# Learned estimates of DFT results for real and hypothetical materials (not calculations)

rubidium lead neptunium sulfide (Rb₃Pb₃NpS₈) (space group No. 166) by ML-r2SCAN+rVV10 shifted to the HSE06 gap -> no(589 nm) 2.77
francium potassium uranium sulfide (FrKUS₄) (space group No. 139) by ML-r2SCAN shifted to the HSE06 gap + spin-orbit coupling -> no(589 nm) 2.60
MnUTeO₆ (space group No. 102) by ML-r2SCAN+U shifted to the HSE06 gap -> no(589 nm) 2.35
MgHgTe2 (space group I-42d) by ML-r2SCAN shifted to the HSE06 gap -> no(589 nm) 3.16
RbK2Ag3Bi2 (space group R-3m) by ML-r2SCAN shifted to the HSE06 gap + spin-orbit coupling -> no(589 nm) 4.22
Pm₃BiGeS₇ (space group No. 173) by ML-r2SCAN shifted to the HSE06 gap -> no(589 nm) 3.10
RbZn₂(BO₃)Cl₂ (space group No. 155) by ML-r2SCAN shifted to the HSE06 gap -> no(589 nm) 1.57
K₃Ca₃Sb₂As (space group No. 189) by ML-r2SCAN+rVV10 shifted to the HSE06 gap -> no(589 nm) 3.30
BaHfV2O8 (space group P-3) by ML-r2SCAN shifted to the HSE06 gap -> no(589 nm) 1.95
Tb₂TeO₆ (space group No. 150) by ML-r2SCAN shifted to the HSE06 gap -> no(589 nm) 1.92
ordered Rb₀.₅Cs₀.₅SnI₃ (space group No. 146) by ML-r2SCAN+rVV10 shifted to the HSE06 gap -> no(589 nm) 2.91
ordered LaW₀.₅Mo₀.₅O₄ (space group No. 82) by ML-r2SCAN shifted to the HSE06 gap -> no(589 nm) 2.29